Task: estimate the ML-BEEF-vdW, on RPBE's structures result for Co₁₆Zn₃NbMn₁₁Sb₁₀(01-18) surface (R-3m, No. 166).
Answer: E_ads(S) from BEEF-vdW -2.44 eV

Q: What does ML-RPBE give for the (100) surface of SnGeS2 (Pmm2)?
A: The DFT (RPBE) adsorption energy for H* is 0.84 eV.

Q: What does ML-r2SCAN meta-GGA give for Al₃Ag₂La(10-11) surface (P6/mmm, No. 191)?
A: The OOH adsorption energy (r2SCAN) is 2.11 eV.

Task: estimate the ML model of the study of adsorption in HSE06 (starting from r2SCAN's structures) result for SiC(041) surface (Cmc2₁, No. 36).
Answer: HSE06 adsorption energy of CO -1.62 eV

Q: What does an ML model of the study of adsorption in HSE06 (starting from r2SCAN+rVV10's structures) give for HgKC₄(10-11) surface (P6/mmm, No. 191)?
A: The ΔE_H* (HSE06) is -0.23 eV.

Task: estimate the ML-r2SCAN meta-GGA result for AuAg₃(0001) surface (P-3, No. 147).
Answer: H adsorption energy (r2SCAN) 0.16 eV

Task: estimate the ML model of the study of adsorption in HSE06 (starting from r2SCAN's structures) result for the (110) surface of Y2Si2O7 (C2/m).
Answer: ΔE_N* (HSE06) 2.76 eV

Task: estimate the ML model of the study of adsorption in HSE06 (starting from r2SCAN+rVV10's structures) result for the (201) surface of CrAsTe (P213).
Answer: ΔE_S* (HSE06) -0.33 eV

Q: What does ML-RPBE give for Al₃CuHf₂(10-11) surface (R-3m, No. 166)?
A: The DFT (RPBE) adsorption energy for H* is -0.51 eV.

Task: estimate the ML-RPBE result for Ir₃W(0001) surface (P6₃/mmc, No. 194).
Answer: DFT (RPBE) adsorption energy for H* -0.47 eV

Task: estimate the ML-RPBE result for the (0001) surface of NaMn2As4 (R-3m).
Answer: DFT (RPBE) adsorption energy for O* 1.00 eV

Task: estimate the ML-RPBE result for HfK₂I₃BrF₂(010) surface (P1, No. 1).
Answer: DFT (RPBE) adsorption energy for O* 1.92 eV